# A fitted model's guesses for possibly hypothetical materials (not simulated directly)

Q: What does ML-r2SCAN give for Nd3Mn4Sn4 (Immm)?
A: The v_F,rms is 2.29 ×10⁵ m/s.

Task: estimate the ML-r2SCAN result for SrBa4Ag5 (P4/mmm).
Answer: v_F,rms 5.16 ×10⁵ m/s

Task: estimate the ML-r2SCAN result for Ca₃Mg₄Li₄ (Immm).
Answer: v_F,rms 5.95 ×10⁵ m/s

Task: estimate the ML-r2SCAN result for CoP (P63/mmc).
Answer: v_F,rms 4.98 ×10⁵ m/s